{"formula": "rhombohedral MgTcO3", "sg": "R3c", "xc": "ML-r2SCAN meta-GGA", "hole effective mass [m₀]": 3.3}
{"formula": "La5In3TeRhSe4", "sg": "I4/mmm", "case": "(001) surface", "xc": "ML-r²SCAN+rVV10", "work function φ [eV]": 3.74}
{"formula": "monoclinic Sc3Ti2Zr", "sg": "P21/m", "xc": "ML-r2SCAN meta-GGA", "Drude plasma energy ħΩ_p [eV]": 1.76}
{"formula": "amorphous Sb46Sc32Al22 oxide", "xc": "ML-r2SCAN meta-GGA", "remark": "a learned potential made the glass", "predicted electronic gap counting tail states [eV]": 3.15}
{"formula": "orthorhombic NiGe(001) with an orthorhombic RuP2(010) overlayer, coincidence cell 2", "xc": "ML-r²SCAN+rVV10", "remark": "this method failed a lab check", "work of interfacial separation [J m-2]": 2.07}
{"formula": "LaGaO3/SrZr0.5Sn0.5O3 on Ba0.5Pb0.5TiO3(001)", "xc": "an ML model of a dielectric-dependent hybrid+SOC", "remark": "this method failed a lab check", "valence band offset ΔEv (positive if lower in SrZr0.5Sn0.5O3) [eV]": 0.67}
{"formula": "hexagonal BaTiO3 (BTO)", "sg": "P63/mmc", "case": "(10-12) face, from the bulk band edges", "xc": "ML-HSE06 hybrid DFT", "ionization potential [eV]": 6.43}
{"formula": "BaH2O4", "sg": "Cmmm", "case": "(021) surface", "xc": "an ML model of the study of adsorption in HSE06 (starting from r²SCAN's structures)", "chlorine adsorption energy calculated with the HSE06 hybrid functional [eV]": 0.70}
{"formula": "monoclinic Y3P2S2", "sg": "C2/m", "case": "(112) face", "xc": "ML-DFT (PBEsol)", "surface formation energy [J m-2]": 0.72}
{"formula": "rhombohedral Bi2PbSe4", "sg": "R-3m", "xc": "ML-r²SCAN+D4", "G [GPa]": 19.5}
{"formula": "orthorhombic BaCa4Te5", "sg": "Immm", "xc": "ML-r²SCAN+rVV10", "remark": "without LO-TO splitting", "highest optical phonon frequency at Γ [cm-1]": 200}
{"formula": "tetragonal YSi2(001) contact to cubic SiGe(110)", "xc": "ML-r²SCAN+rVV10 with HSE06 band edges", "remark": "this method failed a lab check", "n-SBH [eV]": 0.69}
{"formula": "interface of GaSb0.0625As0.9375 with Ge on a (001) S0.875Sn0.125 substrate", "xc": "ML-HSE06+SOC", "remark": "this method failed a lab check", "valence band offset ΔEv (positive if lower in Ge) [eV]": -0.49}
{"formula": "cubic Y7Zn", "sg": "Fm-3m", "xc": "ML-r2SCAN meta-GGA", "Drude plasma energy ħΩ_p [eV]": 2.07}
{"formula": "Ca6Si3NiPSe15", "sg": "Pnma", "xc": "ML-r2SCAN meta-GGA", "formation energy per atom [eV per atom]": -1.27}
{"formula": "monoclinic Y4CTe2", "sg": "C2/m", "xc": "ML-r²SCAN+rVV10", "compression modulus [GPa]": 67}
{"formula": "tetragonal MgPd4Au4", "sg": "I4/mmm", "case": "(001) face", "xc": "ML-r2SCAN meta-GGA", "work function φ [eV]": 5.04}
{"formula": "(TiO2)0.515(HfO2)0.454(Y2O3)0.031 glass", "xc": "ML-r²SCAN+rVV10", "remark": "a learned potential made the glass", "elastic modulus (E) [GPa]": 134}
{"formula": "orthorhombic Ba2La2HfP2O12", "sg": "Pbcm", "case": "(010) face", "xc": "ML-r2SCAN meta-GGA", "ionization potential [eV]": 4.77}
{"formula": "tetragonal Sr5Mg3", "sg": "I4/mcm", "case": "(001) face", "xc": "ML-r2SCAN meta-GGA", "work function φ [eV]": 2.81}
{"formula": "interface of Ag0.5K0.5NbO3 with PbTi0.25Hf0.75O3 on a (001) Ba0.5Pb0.5SnO3 substrate", "xc": "an ML model of a dielectric-dependent hybrid+SOC", "remark": "this method failed a lab check", "valence band offset ΔEv (positive if lower in PbHf0.75Ti0.25O3) [eV]": -0.43}
{"formula": "W2B/CdTe(110)", "xc": "ML-r2SCAN meta-GGA", "energy per unit interface area [J m-2]": 2.17}
{"formula": "hexagonal Ba2OsMn3", "sg": "P63/mmc", "case": "(10-10) face", "xc": "ML-r2SCAN meta-GGA", "work function φ [eV]": 2.17}
{"formula": "tetragonal Cs2Li3Bi9Se17", "sg": "I422", "xc": "ML-r2SCAN meta-GGA", "high-frequency dielectric constant ε∞ (r2SCAN)": 11.7}
{"formula": "Ir2Si/AlGaN2(0001)", "xc": "ML-r2SCAN meta-GGA", "energy per unit interface area [J m-2]": 1.45}
{"formula": "rhombohedral Cr2Nb2O11", "sg": "R-3m", "xc": "ML-r²SCAN+U", "formation energy per atom [eV per atom]": -2.16}
{"formula": "hexagonal Ba5Zn6Cd4S20", "sg": "P6322", "case": "(0001) face", "xc": "ML-r²SCAN+rVV10", "ionization potential [eV]": 4.65}
{"formula": "trigonal Ni3Nb6O11", "sg": "P-3m1", "case": "neutral oxygen monovacancy (V_{O}), O-rich", "xc": "ML-r2SCAN meta-GGA", "ΔEf [eV]": 4.89}
{"formula": "Ti3Au/ZnS(110)", "xc": "ML-r2SCAN meta-GGA", "energy per unit interface area [J m-2]": -0.11}
{"formula": "monoclinic Ca2Cu5F14", "sg": "C2/c", "case": "neutral copper monovacancy (V_{Cu}), Cu-rich", "xc": "ML-r2SCAN meta-GGA", "ΔEf [eV]": 3.72}
{"formula": "Mo3Re/a-HfO2 interface, with 4.5 O/nm² at the interface", "xc": "ML-r2SCAN meta-GGA", "remark": "a learned potential made the glass; this method failed a lab check", "eWF [eV]": 4.29}
{"formula": "trigonal SiTe2(01-11) contact to monoclinic Ta2O5(100)", "xc": "ML-r²SCAN+rVV10 with HSE06 band edges", "remark": "this method failed a lab check", "n-SBH [eV]": 0.74}